Surrogate-model predictions for known or invented materials (not calculations):

Q: What does ML-r²SCAN+rVV10 with HSE06 band edges give for a Mg(0001) contact to 1L ZrS3 (remark: this method failed a lab check)?
A: The barrier height Φ_Bn is 0.01 eV.

Task: estimate the ML-r²SCAN+rVV10 with HSE06 band edges result for an Au(100) contact to 1L WSe2 (remark: this method failed a lab check).
Answer: barrier height Φ_Bn 0.93 eV